Machine-learning estimates, not calculations

- zinc-blende CdTe, (Br_Te + Na_Cd) complex: estimated HSE06 binding energy of the complex for (Br_Te-Na_Cd)[0] formed from Br_Te[1+] + Na_Cd[1-] (energy cost of separating the pair) 0.74 eV
- bixbyite In2O3 (Ia-3), Si on In's site next to interstitial Cr: surrogate HSE06 binding energy of the complex for (Si_In-Cr_i)[3+] formed from Si_In[1+] + Cr_i[2+] (energy cost of separating the pair) 0.23 eV
- corundum (Al2O3), (Y_Al + Zr_Al) complex: surrogate HSE06 (remark: shallow levels aren't counted) double donor level (2+/1+) above Ev 0.13 eV
- zinc-blende Si0.5Ge0.5, (Zn_Si + Ni_i) complex, modeled as an ordered alloy: ML-estimated HSE06 binding energy of the complex for neutral pair from neutral constituents (energy cost of separating the pair) 0.96 eV
- α-quartz SiO2, Cr_i migration, singly positive: ML-r2SCAN migration barrier 0.17 eV
- wurtzite AlN, (Te_N + Zn_Al) complex: estimated HSE06 (remark: shallow levels aren't counted) donor level (1+/0) above Ev 1.46 eV
- zinc-blende BN, (C_N + Sn_B) complex: surrogate HSE06 binding energy of the complex for (C_N-Sn_B)[0] formed from C_N[1-] + Sn_B[1+] (energy cost of separating the pair) 1.25 eV
- rhombohedral LaAlO3 (R-3c), W on Al's site next to interstitial vanadium (V, which isn't a vacancy): ML-HSE06 (remark: shallow levels aren't counted) double acceptor level (1-/2-) above Ev 5.14 eV
- ZnTe (F-43m), interstitial Cl next to interstitial Cr: estimated HSE06 binding energy of the complex for Fermi level at the conduction band minimum (energy cost of separating the pair) 0.34 eV
- tetragonal GeO2, (Li_Ge + P_Ge) complex: ML-HSE06 binding energy of the complex for (Li_Ge-P_Ge)[2-] formed from Li_Ge[3-] + P_Ge[1+] (energy cost of separating the pair) 1.64 eV
- baddeleyite (ZrO2), (Ba_Zr + Co_i) complex: ML-HSE06 binding energy of the complex for (Ba_Zr-Co_i)[2+] formed from Ba_Zr[0] + Co_i[2+] (energy cost of separating the pair) 0.59 eV
- 4H-SiC (P63mc), Be on C's site next to Ge on Si's site: estimated HSE06 binding energy of the complex for (Be_C-Ge_Si)[0] formed from Be_C[0] + Ge_Si[0] (energy cost of separating the pair) 0.45 eV
- C (Fd-3m), (N_C + Li_i) complex: estimated HSE06 binding energy of the complex for (N_C-Li_i)[2+] formed from N_C[1+] + Li_i[1+] (energy cost of separating the pair) -0.99 eV
- beta-Si3N4, (Fe_Si + Te_N) complex: ML-estimated HSE06 (remark: shallow levels aren't counted) triple acceptor level (2-/3-) above Ev 5.66 eV
- alpha-GaN, (Sr_Ga + Mn_i) complex: ML-estimated HSE06 (remark: shallow levels aren't counted) donor level (1+/0) above Ev 2.19 eV
- β-Ga2O3, Pd_i migration, doubly positive: surrogate HSE06 migration barrier 0.93 eV
- ordered Hf0.5Zr0.5O2 (Pc), (Cu_Hf + F_O) complex, modeled as an ordered alloy: ML-predicted HSE06 binding energy of the complex for (Cu_Hf-F_O)[1-] formed from Cu_Hf[2-] + F_O[1+] (energy cost of separating the pair) 0.88 eV
- C-type Sc2O3, defect pair of a nitrogen-on-oxygen substitution and the vanadium interstitial: ML-estimated HSE06 (remark: shallow levels aren't counted) transition level (4+/2+) above Ev 1.02 eV
- bulk 2H-WSe2, Si_i migration, net charge 0: ML-r2SCAN migration barrier 1.22 eV
- wurtzite ZnO, diffusion of zinc-site phosphorus via zinc vacancies, singly negative: ML-predicted r2SCAN migration barrier 2.1 eV
- rutile SnO2 (P42/mnm), (Li_Sn + Be_i) complex: ML-predicted HSE06 binding energy of the complex for Fermi level in the middle of the gap (energy cost of separating the pair) 3.84 eV
- BeO (P63mc), S migration by the vacancy mechanism, wurtzite, on O's site, paired with a vacancy of O, charge +2: ML-r2SCAN migration barrier 2.65 eV
- HfSiO4 (I41/amd), (In_Hf + N_O) complex: ML-predicted HSE06 (remark: shallow levels aren't counted) donor level (1+/0) above Ev 1.66 eV
- bixbyite Y2O3, diffusion of oxygen-site arsenic via oxygen vacancies, triply positive: ML-estimated r2SCAN migration barrier 2.11 eV